ML-r²SCAN gives the (110) facet of NiRhZnAl [F-43m, no. 216] a work function of 4.88 eV. ML-r²SCAN predicts that the (111) facet of TiVRu₂ [Pm-3m, no. 221] has a surface energy of 2.80 J/m2. ML-HSE gives C₄H₁₀N₁₄O₃ [P-1, no. 2] a predicted band gap of 3.73 eV. ML-r2SCAN+rVV10 with HSE06 band edges predicts that the interface between Ir(111) and Nb₂O₅(111) (B-type pentoxide type) has an electron barrier of 0.91 eV.